Estimated by a model fitted to DFT

According to estimated HSE06, Cl on O's site next to W on Ga's site in β-Ga2O3 (space group C2/m) has a binding energy (positive if they attract) (Fermi level at mid-gap) of -0.89 eV. At the surrogate HSE06 level, a nearest-neighbor pair of interstitial Cu and Pd at a Ge site in SiGe, ordered as zinc blende (the real alloy is random) shows a neutral complex dissociation energy of 1.3 eV. At the estimated HSE06 level, Zn on the Si sublattice in the first coordination shell of Cu at a site normally held by Si in low quartz (SiO2) shows a fixed-charge binding energy (q = -3) of -0.79 eV. According to ML-HSE06, Ba on Zn's site next to interstitial Fe in InGaZnO4 (space group P2/m) (an ordered alloy) has a binding energy (Fermi level at the valence band's top) of -0.49 eV.